Estimates for ideal, clean interfaces

Q: What does estimated r2SCAN+rVV10 give for La (001) bonded to Al2SiO5 (001) (andalusite type) (remark: this method failed a lab check: a work of adhesion's change between two substrates)?
A: The work of separation (WoS) is 1.8 J/m^2.

Q: What does estimated r2SCAN+rVV10 give for Nb5Se4 (100)/1T'-MoTe2 (001)?
A: The work of interfacial separation is 0.2 J/m^2.

Task: estimate the estimated r2SCAN+rVV10 result for InSe (0001) [P6_3/mmc]/La2GeI2 (0001).
Answer: work of interfacial separation 0.2 J/m^2

Q: What does estimated r2SCAN+rVV10 give for PtSn (10-10)/AlInN2 (010) [wurtzite (10-10)] (remark: this method failed a lab check: work of separation)?
A: The work of interfacial separation is 2.1 J/m^2.